Machine-learning estimates, not calculations

[surrogate HSE06] β-Ga2O3, Ta on Ga's site next to a vacancy of Ga: binding energy for Ta_Ga(+2) + v_Ga(-2) → Ta_Ga–v_Ga(0) = 2.13 eV
[estimated HSE06] c-Si, nearest-neighbor pair of a carbon interstitial and a missing silicon atom: binding energy (positive if they attract) (v_Si(0) + C_i(0) → v_Si–C_i(0)) = 3.23 eV
[estimated HSE06] 3C-SiC, complex of La substituting for C and one Pt atom in place of a host Si atom at nearest-neighbour separation: binding energy (positive if they attract) (La_C(+1) + Pt_Si(0) → La_C–Pt_Si(+1)) = 2.56 eV
[surrogate HSE06] wurtzite GaN, C at a N site paired with an extra, interstitial Mn atom: defect-pair binding energy for C_N(-1) + Mn_i(0) → C_N–Mn_i(-1) = 0.32 eV
[estimated HSE06] wurtzite AlN, one Sc atom in place of a host Al atom and Si on the N sublattice side by side: binding energy (positive if they attract) (Sc_Al(0) + Si_N(+2) → Sc_Al–Si_N(+2)) = 0.61 eV
[ML-HSE06] m-HfO2, first-neighbour pair formed by one W atom in place of a host Hf atom and the Re_Hf substitutional defect: complex binding energy, Re_Hf(+2) + W_Hf(+2) → Re_Hf–W_Hf(+4) = -0.66 eV
[estimated hybrid DFT (HSE06)] diamond (carbon), Cu at an interstitial site adjacent to vanadium at an interstitial site: Eb (neutral defects, positive means attraction) = 2.93 eV
[surrogate HSE06] zircon, ZrSiO4, 1NN complex of the Al_Zr substitutional defect with interstitial K: neutral complex dissociation energy = 6.31 eV